Machine-learning estimates, not calculations

## crystalline InGaZnO4, with Ga and Zn ordered in rows, Al_Ga-Y_Ga pair
surrogate HSE06 results
Fermi-level-dependent binding energy at the conduction band's bottom: 0.06 eV

## monoclinic ZrO2 (P21/c), nearest-neighbor pair of a zirconium atom at an interstitial site and a Be_i interstitial
ML-predicted HSE06 results
reaction energy gain for Be_i(0) + Zr_i(+1) → Be_i–Zr_i(+1): 0.97 eV

## hexagonal La2O3 (P-3m1), Ti_La substitutional defect adjacent to F occupying one O site
estimated HSE06 results
defect-pair binding energy for F_O(+1) + Ti_La(+1) → F_O–Ti_La(+2): 0.2 eV

## Hf0.5Zr0.5O2 in hafnia's polar orthorhombic form, with Hf and Zr in alternate (001) planes, nearest-neighbour pair of Mg at a site normally held by Zr and substitutional In on the Hf site
ML-HSE06 results
binding energy evaluated at mid-gap: -0.22 eV

## β-Ga2O3, As on O's site next to a vacancy of Ga
surrogate HSE06 results
binding energy at E_F = the conduction band's bottom: -0.14 eV

## 4H-SiC (P63mc), F at a site normally held by Si directly beside P substituting for C
ML-HSE06 results
energy released by the reaction F_Si(-2) + P_C(+1) → F_Si–P_C(-1): 3.09 eV

## α-quartz SiO2, nearest-neighbor pair of phosphorus in place of one oxygen atom and gallium on the oxygen site
estimated HSE06 results
stabilization energy of the pair in Ga_O(-1) + P_O(-1) → Ga_O–P_O(-2): 0.21 eV

## diamond-cubic Ge, Ga-on-Ge substitution as a nearest neighbour of interstitial O
ML-estimated HSE06 results
binding energy (attraction positive) for Ga_Ge(-1) + O_i(0) → Ga_Ge–O_i(-1): 0.12 eV

## α-Al2O3, nearest-neighbour pair of substitutional S on the O site and a vacancy on the Al sublattice
estimated HSE06 results
fixed-charge binding energy for S_O(0) + v_Al(-3) → S_O–v_Al(-3): 1.02 eV

## zinc-blende AlAs, Si substituting for Al directly beside Ti on the Al sublattice
ML-predicted HSE06 results
binding energy (positive if they attract) (Si_Al(+1) + Ti_Al(0) → Si_Al–Ti_Al(+1)): 0.07 eV

## polar orthorhombic HfO₂ (#29), defect pair of a vanadium interstitial defect and the Hf vacancy
ML-HSE06 hybrid DFT results
pair binding energy (energy released on pairing) for neutral defects: 8.56 eV

## wurtzite AlN, Li on the Al site beside La on the Al site
ML-HSE06 results
binding energy (positive if they attract) (between neutral defects): 0.86 eV

## 2H-WSe2 (P63/mmc), Al at a site normally held by W and a single Ta atom replacing W on neighbouring sites
ML-HSE06 results
binding energy for Al_W(0) + Ta_W(-1) → Al_W–Ta_W(-1): 0.11 eV

## zinc-blende gallium monophosphide, defect pair of the vanadium interstitial and niobium on the gallium site
estimated hybrid DFT (HSE06) results
Eb (positive = bound) for Nb(Ga)^1- + vanadium(i)^0 -> (Nb(Ga)–vanadium(i))^1-: 1.02 eV

## zinc-blende GaSb (F-43m), nearest-neighbor pair of Sb at a Ga site and Al in place of one Ga atom
surrogate HSE06 results
charge-neutral pair binding energy: 0.09 eV

## SiGe, ordered as zinc blende (the real alloy is random), Ga in place of one Si atom next to interstitial Cu
ML-estimated HSE06 results
binding energy, neutral complex from neutral partners: 1.55 eV

## wurtzite GaN, Be on the Ga sublattice and an interstitial Ga atom side by side
estimated HSE06 results
binding energy in the neutral charge state: 5.09 eV

## quartz-type GeO2, substitutional In on the Ge sublattice next to a Cl atom at an interstitial site
ML-predicted HSE06 results
complex binding energy for total charge 0: 1.37 eV

## c-Si, Au_Si substitutional defect and an interstitial Co atom on neighbouring sites
ML-predicted HSE06 results
neutral complex dissociation energy: 1.45 eV

## wurtzite ZnO, Al_Zn-O_i pair
ML-HSE06 results
pair binding energy (Al_Zn(+1) + O_i(0) → Al_Zn–O_i(+1)): 0.15 eV

## bulk hexagonal BN, W substituting for B paired with an extra, interstitial C atom
estimated HSE06 results
binding energy (positive if they attract) (between neutral defects): 3.86 eV

## zircon-type HfSiO4, one C atom in place of a host O atom in the first coordination shell of substitutional Nb on the Si site
estimated HSE06 results
complex binding energy for total charge -3: -0.36 eV

## cubic diamond (C), S replacing a C atom paired with a Co atom at an interstitial site
ML-HSE06 results
neutral complex dissociation energy: 2.08 eV

## bixbyite Sc2O3, C interstitial and a single Sr atom replacing Sc on neighbouring sites
surrogate HSE06 results
binding energy of the -2 complex: 0 eV

## bulk 2H-MoS2, 1NN complex of a single Br atom replacing S with one Zn atom in place of a host Mo atom
ML-estimated HSE06 results
binding energy (positive if they attract) (Fermi level at the valence band's top): 0.62 eV

## bixbyite In2O3, Cl at an interstitial site directly beside Ca at a site normally held by In
ML-HSE06 results
stabilization energy of the pair in Ca_In(0) + Cl_i(+1) → Ca_In–Cl_i(+1): 0.61 eV

## CuAu-I ordered InGaAs2 (P-4m2, No. 115), Zn substitutional on In next to an interstitial vanadium atom, ordered alloy
estimated hybrid DFT (HSE06) results
E_bind for (Zn_In-vanadium_i)[+] formed from Zn_In[-] + vanadium_i[2+] (positive = bound): 0.86 eV